SrAl<sub>2</sub>C<sub>6</sub> [Amm2]
functional: ML-r2SCAN+rVV10
bulk modulus: 116 GPa

Cd<sub>4</sub>AlPTe<sub>4</sub> [P3]
functional: ML-r2SCAN+rVV10
bulk modulus: 46.5 GPa

MnAlZn<sub>3</sub>Cu<sub>3</sub> [Fmmm]
functional: ML-r²SCAN
bulk modulus: 117 GPa

TcSi<sub>2</sub> [Pmmn]
functional: ML-r²SCAN
bulk modulus: 203 GPa